Predictions of a model fitted to DFT for materials that may not exist (not calculations).

Ta$_3$GaN in Cmcm, Ga/N site exchange, charge: 0; ML-DFT (r2SCAN); energy to exchange two nearby atoms 3.78 eV
amorphous ZrO$_2$ with a crystalline W$_3$YC$_4$ metal gate, interfacial oxygen 4.5 nm⁻²; ML-DFT (r2SCAN) (remark: a learned potential made the glass; this method failed a lab check); effective work function 3.81 eV
Ge$_7$SiO$_{16}$ in Cmmm; ML-DFT (r2SCAN); hole mass 1.44 m_e
In$_7$Ag$_{15}$Ru in P2$_1$/m; ML-DFT-PBEsol; bulk modulus 102 GPa
LaOBr(001) covered by Cu(001); ML-r²SCAN+rVV10 with HSE06 band edges; electron barrier 1.31 eV
amorphous Ge39Si12Ti49; ML-DFT (r2SCAN) (remark: a learned potential made the glass); static dielectric constant 18.1
interface of Ga$_{0.75}$In$_{0.25}$Sb with Al$_{0.5625}$In$_{0.4375}$As on a (001) In$_{0.125}$Al$_{0.875}$Sb substrate; ML-HSE06 + SOC (remark: this method failed a lab check); hole barrier from the first layer into the second 0.62 eV
interface of β-Al$_{1.25}$In$_{0.25}$Ga$_{0.5}$O$_3$ with β-Ga$_{1.75}$In$_{0.25}$O$_3$ on a (010) β-Ga$_2$O$_3$ substrate; an ML model of a dielectric-dependent hybrid + SOC (remark: this method failed a lab check); hole barrier from the first layer into the second -0.10 eV
interface of InP$_{0.875}$As$_{0.125}$ with Zn$_{0.625}$Cd$_{0.375}$S$_{0.125}$Se$_{0.875}$ on a (001) AlSb substrate; ML-HSE06 + SOC (remark: this method failed a lab check); hole barrier from the first layer into the second 0.39 eV
BaSrSn$_2$Mo$_2$O$_{12}$ in P$\bar{1}$; ML-DFT (r2SCAN) (remark: without LO-TO splitting); highest zone-center phonon frequency 868 cm-1
YPdF5 in P-1; ML-DFT (r2SCAN); predicted band gap 1.79 eV
Cd$_2$SiAs$_4$ in Pnma; ML-DFT (r2SCAN); hole mass 0.43 m_e